| Compound | Symmetry | Method | Result |
|---|---|---|---|
| Ag2IrF6 | #162 | ML-r²SCAN | formation energy -1.46 eV per atom |
| KGaTe2 | #122 | ML-r2SCAN+rVV10 | shear modulus 8.7 GPa |